orthorhombic Sc12Ni5Bi (013) surface (Immm)
functional: ML-r2SCAN+rVV10
E_vac − EF: 3.48 eV

rhombohedral La4C2Se (0001) surface (R-3m)
functional: ML-DFT (PBEsol)
E_vac − EF: 3.56 eV

hexagonal VCoB (11-20) surface (P-62m)
functional: ML-r2SCAN meta-GGA
E_vac − EF: 4.17 eV

Nb5Rh4Pt (P4/nmm), (102) surface
functional: ML-r2SCAN meta-GGA
E_vac − EF: 4.34 eV